Estimates, from a fitted model

# ML-estimated band gap [eV]; ML-estimated Debye temperature Θ_D [kelvin]; ML-estimated heat of formation [eV/atom]; ML-estimated volume per atom [Å³]; ML-estimated highest optical mode frequency [cm⁻¹]
NbS3Tl 0.87 205 -0.86 23 410
CuBi(AsSe3)2 0.93 175 -0.19 25 260
CoCuO5SrY 1.30 437 -2.38 11.9 660
Ge0.5Si0.5O2 6.80 458 -2.56 12.8 1100
Au3FMg5O9 2.49 393 -1.88 11.6 690
HgCl0.16I1.84 (P21) 2.59 92.0 -0.37 39 230
Gd0.4Br0.6F2.62O0.49H0.49 4.63 199 -2.00 14.3 1300
Au2Br9K3 1.77 119 -0.97 33 250
Cl6ErLi3 6.99 261 -2.31 21 320
Al0.67B0.33N 5.95 1033 -1.44 9.2 1000
Br9Fe3I2Rb2Tl3 2.54 117 -1.03 34 230
FeCu2PbSe4 0.71 197 -0.32 24 240
AlS5ScSn2 (Cmc21) 1.76 274 -1.16 23 440
Tl2In4CdSe8 1.77 158 -0.61 29 230
Ba2GeTe1.7Se2.3 (P21/m) 1.58 165 -1.43 33 270
Li1.8Na0.2ZnSnSe4 1.93 228 -0.91 25 360
AgGaSSe 2.20 221 -0.57 23 350
TlAg0.95K0.05Se2 0.95 143 -0.22 27 200
Cs4FeI6 2.87 104 -1.40 48 150
Tl5Co21O23 1.69 329 -1.16 12.0 600
Hg7.5As3.9P0.1I6 1.49 114 -0.19 31 260
Sr3InO4Cl (I4/mcm) 4.00 330 -2.76 17.4 640
BeEuO5Tb2 2.64 414 -3.58 12.5 770
EuGa3(BiO3)4 2.84 311 -1.95 14.2 750